Surrogate-model predictions

Within estimated HSE06, the nearest-neighbour configuration of a vacancy left by a missing O atom and substitutional As on the O site in monoclinic HfO2 is found to have a pair binding energy at total charge 0 of 1.25 eV.
Fe at an interstitial site with an empty Si lattice site as its nearest neighbour in 4H-SiC (P63mc) was studied in ML-HSE06, where its binding energy with pair and constituents neutral equals 4.4 eV.
The nearest-neighbour pair of the N-on-O substitution and the P-on-Zr substitution in monoclinic ZrO2 was studied in ML-estimated HSE06, where its binding energy (positive if they attract) (N_O(+2) + P_Zr(+1) → N_O–P_Zr(+3)) equals 1.24 eV.